Surrogate-model predictions

Fe4N(110)/CaCN2(01-12) | ML-r2SCAN+rVV10 (remark: this method failed a lab check: work of separation) | work of separation 1.49 J/m²
CuAl2(211)/TiSi2(001) (Cmcm) | ML-r2SCAN+rVV10 | work of separation 2.41 J/m²
K3P(10-10)/Ba3As2O8(0001) | ML-r2SCAN+rVV10 | work of separation 0.84 J/m²
Mo3Te4(10-11)/Mo2C(010) | ML-r2SCAN+rVV10 | work of separation 2.28 J/m²
Ta2AlC(0001)/hexagonal GaN(11-20) | ML-r2SCAN+rVV10 (remark: this method failed a lab check: work of separation) | work of separation 3.37 J/m²
NbIr(101)/NbGe2(10-11) | ML-r2SCAN+rVV10 | work of separation 3.55 J/m²
ScAl3(110)/Be(10-11) | ML-r2SCAN+rVV10 | work of separation 2.58 J/m²
film of Na(110) on TaSi2(10−11) | ML-r2SCAN+rVV10 (remark: this method has passed no lab check, and failed one on pairs that react) | work of separation 1.27 J/m²
film of TiAl(101) on MoC(10−10) | ML-r2SCAN+rVV10 (remark: this method has passed no lab check, and failed one on pairs that react) | work of separation 4.8 J/m²
P63/mmc Tc(10-11) on Pm-3m HfIr3(111) | ML-r2SCAN+rVV10 | work of separation 5.74 J/m²
YMg(110)/LiTl(111) | ML-r2SCAN+rVV10 | work of separation 1.6 J/m²
Ca(110)/BAs(110) | ML-r2SCAN+rVV10 (remark: this method failed a lab check: work of separation) | work of separation 1.85 J/m²
NbRh3(111)/RhF3(01-12) | ML-r2SCAN+rVV10 (remark: this method failed a lab check: work of separation) | work of separation 2.13 J/m²
YCu5(0001)/AuSn(10-10) | ML-r2SCAN+rVV10 | work of separation 2.33 J/m²
Rh2P(111)/Ca4As2O(101) | ML-r2SCAN+rVV10 (remark: this method failed a lab check: work of separation) | work of separation 1.55 J/m²
P63/mmc Ta3AlC2(0001) on P-3m1 CaZn2As2(0001) | ML-r2SCAN+rVV10 (remark: this method failed a lab check: work of separation) | work of separation 2.5 J/m²
SrHCl(001)/Sb2Se3(101) | ML-r2SCAN+rVV10 | work of separation 0.21 J/m²
Pa-3 PdSb2(100) on Pm-3m BaSnO3(100) | ML-r2SCAN+rVV10 (remark: this method failed a lab check: work of separation) | work of separation 0.9 J/m²
Pd(111)/Ga4GeO8(001) | ML-r2SCAN+rVV10 (remark: this method failed a lab check: work of separation) | work of separation 1.46 J/m²
P21/c NdSe2(100) on Pbca PdSe2(001) | ML-r2SCAN+rVV10 | work of separation 0.62 J/m²
NaHF2(01-12)/MgSe(100) | ML-r2SCAN+rVV10 | work of separation 0.45 J/m²
SrAg5(10-10)/LuN(100) | ML-r2SCAN+rVV10 (remark: this method failed a lab check: work of separation) | work of separation 1.08 J/m²
film of Ca(111) on Nb-terminated Nb2AlC(0001) | ML-r2SCAN+rVV10 (remark: this method has passed no lab check, and failed one on pairs that react) | work of separation 2.31 J/m²
CuS2(110)/Ni2B(101) | ML-r2SCAN+rVV10 | work of separation 2.4 J/m²
film of Cr(110) on Mo-terminated Mo3Si(001) | ML-r2SCAN+rVV10 (remark: this method has passed no lab check, and failed one on pairs that react) | work of separation 4.01 J/m²
I4/mmm Na2HgO2(001) on P63/mmc BN(0001) | ML-r2SCAN+rVV10 | work of separation 0.31 J/m²
TaP(103)/Ir2P(111) | ML-r2SCAN+rVV10 | work of separation 3.25 J/m²
NdZn(111)/V3S(101) | ML-r2SCAN+rVV10 | work of separation 2.93 J/m²
Zr5Ge3(10-10)/Ir(100) | ML-r2SCAN+rVV10 | work of separation 5.65 J/m²
Fm-3m Ag(111) on Pm-3m ScPd3(100) | ML-r2SCAN+rVV10 | work of separation 2.75 J/m²
Fm-3m La(100) on Pnma Ir3Si4(100) | ML-r2SCAN+rVV10 | work of separation 3.22 J/m²
Pm-3n V3Sb(100) on P63/mmc VP(10-10) | ML-r2SCAN+rVV10 | work of separation 3.36 J/m²